ML-DFT (r2SCAN) gives a neutral Cu vacancy in BaIrCu (Imma) (Cu-rich) a formation energy of 0.54 eV.
ML-DFT (r2SCAN) predicts that a neutral S vacancy in RuPdS (P213) (S-rich) has a formation energy of 3.31 eV.
ML-DFT (r2SCAN) predicts that a neutral vacant O site (Va_{O}) in CaGa₂O₄ (Pnma) (O-rich conditions) has a formation energy of 5.57 eV.
ML-r2SCAN+rVV10 gives a neutral vacant Sc site (Va_{Sc}) in CaSc₂Se₄ (R3̄m) (Sc-rich conditions) a formation energy of 7.39 eV.
ML-DFT (r2SCAN) gives a neutral vacant Cr site (Va_{Cr}) in CrFeTi (Amm2) (Cr-rich conditions) a formation energy of 1.94 eV.
ML-DFT (r2SCAN) gives a neutral vacant Zr site (Va_{Zr}) in B₃WZr (Cmcm) (Zr-rich conditions) a formation energy of 3.86 eV.
ML-r2SCAN+rVV10 gives a neutral vacant Te site (Va_{Te}) in AcNaTe₂ (Fd3̄m) (Te-rich conditions) a formation energy of 4.41 eV.
ML-DFT (r2SCAN) predicts that a neutral N vacancy in ZnMnN (R3m) (N-rich) has a formation energy of 1.01 eV.
ML-DFT (r2SCAN) predicts that a neutral vacant Ta site (Va_{Ta}) in C₄Ta₃V (Pm3̄m) (Ta-rich conditions) has a formation energy of 3.84 eV.
ML-DFT (r2SCAN) predicts that a neutral vacant O site (Va_{O}) in MnNiO₆Ti₂ (R3) (O-rich conditions) has a formation energy of 5.55 eV.
ML-DFT (r2SCAN) gives a neutral vacant Pt site (Va_{Pt}) in PtSnY₂ (Amm2) (Pt-rich conditions) a formation energy of 2.60 eV.
ML-DFT (r2SCAN) predicts that a neutral vacant Hf site (Va_{Hf}) in HfN₆Sc₅ (C2/m) (Hf-rich conditions) has a formation energy of 5.52 eV.